Estimates, from a fitted model

Table. ML-estimated bulk modulus [GPa].
Pr3Mg3Pt2: 62
Sr14Ga19: 40.4
SrBi2O4: 26.5
TaNbS5: 35.9
MnReRuRh: 255
GdFeSiO5: 147
MnIr2O4: 203
SrTiSiO5 (space group P21/c): 118
AsCuF7 (space group Imma): 13.2
ZrSnTe4: 26.7
Hf3O: 162
Pt15Ge4: 239
GaCo2Mo: 214
TmAu4 (space group P4/mbm): 131
K3ScF6: 35.7
Sr3ZrTe5: 35.1
Ho2Mg4N6C: 111
Y0.75Zr0.25: 47.6
BaHgSb12Ru4: 94
LaCuAsO: 96
K2MgS2: 28.4
Ca1.6Mg0.4FeReO6 (space group P21/c): 175
AuSCl: 20.1
ZrTiInGe0.05C0.95: 133